Estimated by a model fitted to DFT

ML-r²SCAN+rVV10 run on fcc Cu(100)/scheelite-type SrZnF4(001) (remark: this method failed a lab check: work of separation) finished: work per unit area to separate the interface into two free surfaces = 0.55 J/m^2
ML-r²SCAN+rVV10 run on cubic YMg(110)/cubic RbCl(110) (remark: this method failed a lab check: work of separation) finished: work per unit area to separate the interface into two free surfaces = 0.45 J/m^2
ML-r²SCAN+rVV10 run on hexagonal YCu5(0001)/B2 PrMg(111) finished: work per unit area to separate the interface into two free surfaces = 2.5 J/m^2
ML-r²SCAN+rVV10 run on trigonal CaMg2As2(10-11)/tetragonal CuInS2(101) finished: work per unit area to separate the interface into two free surfaces = 0.68 J/m^2
ML-r²SCAN+rVV10 run on cubic HoTe(100)/monoclinic ZnWO4(010) (remark: this method failed a lab check: work of separation) finished: work per unit area to separate the interface into two free surfaces = 0.93 J/m^2
ML-r²SCAN+rVV10 run on monoclinic Pt3Si(110)/rhombohedral Ga2O3(01-12) (remark: this method failed a lab check: work of separation) finished: work per unit area to separate the interface into two free surfaces = 2.08 J/m^2
ML-r²SCAN+rVV10 run on F-43m Li2AgSb(110) on Pnma LaRhO3(001) finished: work per unit area to separate the interface into two free surfaces = 1.68 J/m^2
ML-r²SCAN+rVV10 run on hexagonal Hf(10-11)/hexagonal NbB2(10-11) finished: work per unit area to separate the interface into two free surfaces = 4.26 J/m^2
ML-r²SCAN+rVV10 run on orthorhombic V3B4(001)/chalcopyrite AgGaTe2(110) (remark: this method failed a lab check: work of separation) finished: work per unit area to separate the interface into two free surfaces = 2.37 J/m^2
ML-r²SCAN+rVV10 run on ilmenite-type MgTiO3(10−14) covered by Hf(0001) (remark: this method failed a lab check: a work of adhesion's change between two substrates) finished: reversible work per unit area to separate the interface into two free surfaces = 2.16 J/m^2
ML-r²SCAN+rVV10 run on V-terminated A15-type V3Si(001) covered by Nb(110) (remark: this method has passed no lab check, and failed one on pairs that react) finished: reversible work per unit area to separate the interface into two free surfaces = 4.23 J/m^2
ML-r²SCAN+rVV10 run on orthorhombic Ru5Si3(010)/rock-salt NdN(100) (remark: this method failed a lab check: work of separation) finished: work per unit area to separate the interface into two free surfaces = 2.45 J/m^2
ML-r²SCAN+rVV10 run on cubic NiMnSb(110)/C15 PrMg2(100) finished: work per unit area to separate the interface into two free surfaces = 2.3 J/m^2
ML-r²SCAN+rVV10 run on tetragonal Nb3B2(100)/cubic BaZrO3(110) (remark: this method failed a lab check: work of separation) finished: work per unit area to separate the interface into two free surfaces = 1.98 J/m^2
ML-r²SCAN+rVV10 run on cubic NdSe(100)/orthorhombic MoO3(100) (remark: this method failed a lab check: work of separation) finished: work per unit area to separate the interface into two free surfaces = 1.69 J/m^2
ML-r²SCAN+rVV10 run on Ti-terminated orthorhombic perovskite-type CaTiO3(010) covered by Pt(001) (remark: this method failed a lab check: a work of adhesion's change between two substrates) finished: reversible work per unit area to separate the interface into two free surfaces = 1.38 J/m^2
ML-r²SCAN+rVV10 run on monoclinic Ga2Se3(010)/orthorhombic MoO3(100) finished: work per unit area to separate the interface into two free surfaces = 0.29 J/m^2
ML-r²SCAN+rVV10 run on rutile RuO2(101)/cubic ScB12(111) finished: work per unit area to separate the interface into two free surfaces = 4.13 J/m^2
ML-r²SCAN+rVV10 run on tetragonal AgInSe2(101)/tetragonal KInTe2(211) finished: work per unit area to separate the interface into two free surfaces = 0.47 J/m^2
ML-r²SCAN+rVV10 run on Ca-terminated orthorhombic perovskite-type CaTiO3(010) covered by Au(001) (remark: this method failed a lab check: a work of adhesion's change between two substrates) finished: reversible work per unit area to separate the interface into two free surfaces = 0.94 J/m^2
ML-r²SCAN+rVV10 run on C40-type VSi2(11−21) covered by Re(0001) (remark: this method has passed no lab check, and failed one on pairs that react) finished: reversible work per unit area to separate the interface into two free surfaces = 4.52 J/m^2
ML-r²SCAN+rVV10 run on orthorhombic HfSi2(001)/tetragonal HfO2(001) (remark: this method failed a lab check: work of separation) finished: work per unit area to separate the interface into two free surfaces = 1.48 J/m^2
ML-r²SCAN+rVV10 run on Pnma Cr3C2(100) on P-3m1 Sc2C(0001) finished: work per unit area to separate the interface into two free surfaces = 3.48 J/m^2
ML-r²SCAN+rVV10 run on L12 HfIr3(111)/hexagonal La(0001) finished: work per unit area to separate the interface into two free surfaces = 3.77 J/m^2
ML-r²SCAN+rVV10 run on cubic BeS(110)/ferroelectric orthorhombic ZrO2(100) finished: work per unit area to separate the interface into two free surfaces = 0.92 J/m^2
ML-r²SCAN+rVV10 run on fcc Ag(100)/hexagonal TaB2(10-11) finished: work per unit area to separate the interface into two free surfaces = 2.17 J/m^2
ML-r²SCAN+rVV10 run on tetragonal TiSb2(110)/hexagonal MoS2(0001) (remark: this method failed a lab check: work of separation) finished: work per unit area to separate the interface into two free surfaces = 0.45 J/m^2
ML-r²SCAN+rVV10 run on anti-CdI2-type Nb2C(01−11) covered by Re(0001) (remark: this method has passed no lab check, and failed one on pairs that react) finished: reversible work per unit area to separate the interface into two free surfaces = 4.49 J/m^2
ML-r²SCAN+rVV10 run on R-3m NiCl2(0001) on Fm-3m RbI(100) finished: work per unit area to separate the interface into two free surfaces = 0.21 J/m^2
ML-r²SCAN+rVV10 run on hexagonal Re(10-10)/orthorhombic Ir3Si4(100) finished: work per unit area to separate the interface into two free surfaces = 4.12 J/m^2
ML-r²SCAN+rVV10 run on hexagonal NiSb(10-11)/cubic GaAs(100) (remark: this method failed a lab check: work of separation) finished: work per unit area to separate the interface into two free surfaces = 1.74 J/m^2
ML-r²SCAN+rVV10 run on trigonal NiTe2(0001)/hexagonal WC(10-11) finished: work per unit area to separate the interface into two free surfaces = 2.03 J/m^2